Estimates for ideal, clean interfaces

## HfSi(001) (Pnma)/PrBr3(10-11) (P6_3/m)
ML-estimated r2SCAN+rVV10 results
remark: this method failed a lab check: work of separation
work of interfacial separation: 0.68 J m⁻²

## HfO2(111) (baddeleyite type)/Fe(110) interface
ML-estimated r2SCAN+rVV10 results
remark: this method failed a lab check: a work of adhesion's change between two substrates
work of separation (WoS): 1.55 J m⁻²

## Co2FeAl(100) (Fm-3m)/Mg(10-11) (P6_3/mmc)
ML-estimated r2SCAN+rVV10 results
work of interfacial separation: 3.19 J m⁻²

## B-terminated aluminium diboride-structured HfB2(0001)/K(110) interface
ML-estimated r2SCAN+rVV10 results
remark: this method has passed no lab check, and failed one on pairs that react
work of separation (WoS): 1.91 J m⁻²

## P63/mmc MoTe2(0001) on R-3m B6As(01-12)
ML-estimated r2SCAN+rVV10 results
work of interfacial separation: 0.48 J m⁻²

## C2/m NbSb2(20-1) on Cmcm YGe3(010)
ML-estimated r2SCAN+rVV10 results
work of interfacial separation: 2.01 J m⁻²

## Fm-3m Yb(111) on P63/mmc Hf2S(10-12)
ML-estimated r2SCAN+rVV10 results
work of interfacial separation: 2.08 J m⁻²

## TaC(100) (Fm-3m)/Yb(110) (Fm-3m)
ML-estimated r2SCAN+rVV10 results
work of interfacial separation: 1.74 J m⁻²